Surrogate-model predictions for possibly hypothetical materials

When orthorhombic FeAlCl6 in Pnma, #62 is calculated with ML-r2SCAN+U+rVV10, the electron band mass is 30 m_e.
When a (103) slab of tetragonal Pd7ZnP2 in I4/mmm, #139 is calculated with ML-DFT-r2SCAN, the specific surface energy is 1.31 J/m2.
When PtBi2/H-terminated diamond (111) is calculated with ML-r2SCAN with HSE06 band edges (remark: this method failed a lab check), the n-SBH is 4.77 eV.
When RbK2BAs2 in Pm is calculated with ML-DFT-HSE06, the high-frequency dielectric constant is 4.14.
We ran ML-DFT-r2SCAN on orthorhombic Y5Ge2Te2 in Cmce, #64 and found that its E_form is -1.21 eV/atom.
When VPt2/GaN (0001) is calculated with ML-r2SCAN with HSE06 band edges (remark: this method failed a lab check), the n-SBH is 1.26 eV.
We ran ML-DFT-r2SCAN on a (011) slab of orthorhombic C9H12N4S2 in Fdd2, #43 (from the bulk band edges) and found that its ionization potential is 5.51 eV.
When monoclinic ScGa7SnO14 in C2, #5 is calculated with ML-DFT-r2SCAN, the total (electronic + ionic) dielectric constant is 11.1.